Surrogate-model predictions

formula & space group & system & theory & migration barrier [eV] \\
\hline
ZrO2 & P21/c & Sn migration by the interstitial mechanism, monoclinic, charge +2 & surrogate HSE06 & 2.33 \\
Si & Fd-3m & Sn migration by the vacancy mechanism, diamond-cubic, on Si's site, paired with a vacancy of Si, charge +1 & surrogate HSE06 & 1.7 \\